Calculated results with some random noise added

According to approximate HSE06, a C self-interstitial paired with a vanadium atom occupying a Si lattice site in 4H-SiC has a binding energy (positive if they attract) (vanadium_Si(0) + C_i(0) → vanadium_Si–C_i(0)) of 2.01 eV. At the approximate HSE06 level, Mg in place of one B atom paired with Mg substituting for B in hexagonal BN (remark: Mg_B–Mg_B can rearrange into a lower defect) shows a charge-neutral pair binding energy of 2.77 eV. According to approximate HSE06, S on O's site next to Ta on Hf's site in monoclinic HfO2 (remark: a level of S_O–Ta_Hf may be missing) has a binding energy (positive if they attract) (S_O(+2) + Ta_Hf(+1) → S_O–Ta_Hf(+3)) of -0.51 eV. At the approximate HSE06 level, H at an interstitial site immediately neighbouring the Ti_Al substitutional defect in α-Al2O3 shows a location of ε(-1/-2) above the valence band edge of 6.89 eV. At the approximate HSE06 level, Fe on Ga's site next to Li on Ga's site in beta-Ga2O3 (space group C2/m) shows a pair binding energy (Fe_Ga(0) + Li_Ga(-1) → Fe_Ga–Li_Ga(-1)) of -0.03 eV. At the approximate HSE06 level, the V_N defect adjacent to the Ge-on-Al substitution in 2H-AlN shows a +1/0 level, VBM-referenced of 3.28 eV. At the approximate HSE06 level, Cl occupying one O site with Al at a site normally held by Zr as its nearest neighbour in monoclinic ZrO2 (space group P21/c) shows a thermodynamic charge transition level (0/-1) from the valence band of 5.1 eV. At the approximate HSE06 level, a fluorine interstitial paired with a F_i interstitial in SiGe, ordered as zinc blende (the real alloy is random) (remark: F_i–F_i(0) can rearrange into a lower defect; F_i can rearrange into a lower defect) shows a Fermi-level-dependent binding energy at the conduction band's bottom of -0.15 eV. At the approximate HSE06 level, C occupying one N site paired with As substituting for N at nearest-neighbour distance in alpha-GaN shows a binding energy (positive if they attract) (As_N(+1) + C_N(+1) + h⁺ → As_N–C_N(+3)) of 1.91 eV. According to approximate HSE06, substitutional tellurium on the arsenic sublattice beside an O_As substitution in zinc-blende GaAs (remark: the host may rearrange around O_As–Te_As(0); the host may rearrange around O_As(-1)) has a complex binding energy for total charge 0 of 0.54 eV. At the approximate r2SCAN level, interstitial Ru atoms [+1] in LaAlO3 (space group R-3c) (rhombohedral, unpaired electrons: 1) shows a migration enthalpy (in all three dimensions) of 1.97 eV. According to approximate HSE06, Zn on Si's site next to a vacancy of Si in Si-I has a binding energy (positive if they attract) (between neutral defects) of 2.34 eV.